Surrogate-model predictions

We ran surrogate r2SCAN on zirconium hopping between interstitial positions in θ-aluminum(III) oxide (q = 0) and found that its migration barrier is 0.78 eV. We ran ML-predicted HSE06 on Mg on La's site next to Te on O's site in hexagonal La2O3 (P-3m1) (remark: shallow levels aren't counted) and found that its (+/-) thermodynamic transition level below the conduction band edge is 3.15 eV. We ran estimated HSE06 on a vacancy–cobalt defect pair (V_Ge–Coᵢ) in α-quartz germanium(IV) oxide (P3₁21) and found that its binding energy (positive means attraction) for V_Ge⁰ + Coᵢ⁺ -> (V_Ge-Coᵢ)⁺ is 3.45 eV. We ran ML-estimated r2SCAN on Cr migration by the interstitial mechanism in YOF (R-3m) (rhombohedral, charge +3) and found that its migration barrier is 2.36 eV.